Estimates, from a fitted model

Columns: ML-estimated low-frequency dielectric constant; ML-estimated melting temperature [kelvins]; ML-estimated bandgap [eV]; ML-estimated enthalpy of formation from the elements [eV/atom]; ML-estimated mean atomic volume [Å^3]
EuSe0.3PS2.7: 9.5 1217 2.35 -1.3 23.6
BeP2: 9.2 1586 1.70 -0.44 16.01
BiGa3B4O12 (R32, rhombohedral): 20.0 1362 4.17 -2.3 9.95
Na0.57Ag1.43MoO4: 8.9 972 3.29 -1.5 14.02
Ca2Mg0.82Zn0.18WO6: 19.0 2138 3.70 -3.0 11.61
Sr2Si2NiS7: 9.8 1464 2.44 -1.4 22.4
Ba5Al2F16: 9.1 1316 9.87 -4.1 15.62
SmScS3: 21.4 1750 1.98 -2.3 21.4
K2MgV2WO10: 9.6 1250 2.75 -2.5 14.97
CdTe0.9S0.1: 10.5 1289 1.45 -0.53 32.5
CsPrNb2Se7: 27.7 1379 0.99 -1.2 28.3
DyTaPtO6: 17.8 2041 2.39 -2.6 12.24
V2Fe2O7: 21.7 1630 0.94 -2.1 11.48
Gd2ZnGeO6: 18.2 1877 5.27 -2.9 11.69
Na2Ga2SO7: 7.3 1157 5.56 -2.1 13.23
Sr5Sb3.45Nb0.55O15: 18.9 1932 4.16 -2.6 13.40
Ba1.824As0.096Nd0.04Ce0.04MgGe2O7: 9.0 1691 4.49 -2.7 16.11
Ba2O3: 17.4 1613 3.51 -2.5 18.45
ErVS3: 18.0 1718 0.78 -1.7 18.74
Se3Y2: 14.2 1883 2.22 -2.1 27.8
NaP3Pt2O12: 7.0 1152 2.51 -1.8 12.55
ScFe2RuO6: 20.3 1693 0.91 -2.1 10.65
Cd2Y0.25Dy0.75NbCe0.016O6.032 (Fm-3m, cubic): 32.0 1831 3.46 -2.6 13.07
YMgF5: 6.8 1283 10.88 -4.2 12.77